Surrogate-model predictions

compound & case & functional & remark & (+6/+4) CTL below the CBM [eV] \\
\hline
baddeleyite-type HfO2 & (In_Hf–P_O) defect complex & ML-estimated HSE06 & shallow levels aren't counted & 4.43 \\